# Neural-network predictions for known or invented materials (not simulated directly)

We ran ML-r2SCAN on Ir2Pt (P-62m) and found that its states at the Fermi level is 1.34 per eV per atom.

When CaAu2F8 (C2/m) is calculated with ML-r2SCAN+rVV10 shifted to the HSE06 gap, the Abbe number is 40.8.

We ran ML-r2SCAN on SrYInSb2 (P4/nmm) and found that its interband ε2 (1 eV) is 11.2.

When BaGaAsS5 (P3_121) (temp. 300 K) is calculated with ML-r2SCAN, the lattice thermal conductivity is 0.79 W/(m K).

When Ca3Au2Zn4 (C2/m) is calculated with ML-r2SCAN, the absorption of a small sphere in water (700 to 1350 nm) is 5.27 μm²/μm³.

We ran ML-r2SCAN on Ba2GaCa2 (P6/mmm) and found that its reflectance (550 nm) is 53.0 %.

When KLaS2 (potassium lanthanum sulfide) (P6_3/mmc) is calculated with ML-r2SCAN+rVV10 and r2SCAN, the total infrared intensity is 1533 km/mol.

When KCa(CO3)F (potassium calcium carbonate fluoride) (P-6m2) is calculated with ML-r2SCAN+rVV10 shifted to the HSE06 gap, the efficiency of an ideal solar cell 0.5 μm thick by direct absorption is 0.0 %.

When Nb4Cu3Pd3 (I-43d) is calculated with ML-r2SCAN, the states at Fermi level with spin-orbit coupling is 0.74 per eV per atom.

We ran ML-r2SCAN on BiZr31O64 (I-4m2) and found that its cohesive energy with spin-orbit coupling is 7.27 eV/atom.

We ran ML-r2SCAN on Fe2Co2CuIr2Au (P3m1) and found that its lowest plasmon is 19.5 eV.

We ran ML-r2SCAN on Na2SrCeO4 (P2/m) and found that its distance to the next valence band is 0.174 eV.

When YNiPdAs2 (P4/nmm) is calculated with ML-r2SCAN, the interband ε2 (3 eV) is 12.0.

When GeCs4SnSe8 (R3m) is calculated with ML-r2SCAN+rVV10, the magnetic moment is 0.000 μB per atom.

When C23H40Br2O5 (P1) is calculated with ML-r2SCAN+rVV10 shifted to the HSE06 gap, the onset of direct absorption at 10 per μm is 6.51 eV.

When glassy Te49In26Lu25 is calculated with ML-r2SCAN+rVV10 (remark: a learned potential made the glass), the mean coordination is 5.0.

When C14H19BrO4 (P2_1) is calculated with ML-r2SCAN+rVV10 shifted to the HSE06 gap, the onset of direct absorption at 10 per μm is 5.38 eV.

When Fe7GePt4 (Fmmm) is calculated with ML-r2SCAN, the predicted band gap with spin-orbit coupling is 0.00 eV.

We ran ML-HSE06 on IrRu3O9 (P42/mnm) and found that its largest atomic moment is 0.80 μB.

When O vacancy in Mg2SiO4 (Fd-3m) (in the growth that favours it most) is calculated with ML-r2SCAN with HSE06 band edges (remark: further charges may be stable), the formation energy with Fermi level at valence band top (charge +1) is 0.28 eV.

When C18H16N2 (P-1) is calculated with ML-r2SCAN+rVV10 shifted to the HSE06 gap, the onset of direct absorption at 10 per μm is 3.32 eV.

When LaLu2HfRuO9 (Cm) is calculated with ML-r2SCAN shifted to the HSE06 gap, the predicted onset above band gap is 0.081 eV.

We ran ML-r2SCAN on Hf3NiSb7 (Pnma) and found that its resistivity times mean free path is 38.2 ×10⁻¹⁶ Ω m².

When Ce5Te3S2O5 (P6mm) is calculated with ML-r2SCAN, the size of the spin polarisation at Fermi level is 65.0 %.

We ran ML-r2SCAN+U+rVV10 on NaAgMnI4 (I-4) and found that its mean phonon frequency is 90 cm-1.

We ran ML-r2SCAN with spin–orbit coupling on KCa3ZrAsO8 (Cm) and found that its conduction spin splitting coefficient α is 0.0576 eV Å.

We ran ML-r2SCAN on ZrY2Si2 (I4/mmm) and found that its elastic constant (C13) is 52 GPa.

When Pm-3m ScAl3(100) on R-3 La4Ti3O12(10-14) is calculated with ML-r2SCAN+rVV10, the shortest distance across is 1.90 Å.

When MgPd4Ge2Si (F-43m) is calculated with ML-r2SCAN, the resistivity times mean free path is 10.4 ×10⁻¹⁶ Ω m².

When NiMg2O6 (P-31m) is calculated with ML-r2SCAN+U, the vibrational free energy (600 K) is -6 meV/atom.

We ran ML-r2SCAN+U on Ta2Cu7Sb7S7O12 (Immm) and found that its gap slope with pressure is 7 meV/GPa.

We ran ML-r2SCAN on V3Co8Al (P3m1) and found that its elastic constant (C33) is 302 GPa.